Estimates for ideal, clean interfaces

Crystal & Method & Work of separation [J/m²] \\
\hline
TiSb$_{2}$(110) covered by RuAl(100) & ML-predicted r2SCAN+rVV10 & 4.12 \\